Bi(0001)–YPO<sub>4</sub>(100) interface by ML-r2SCAN+rVV10 (remark: this method failed a lab check) => work of separation 0.34 J m-2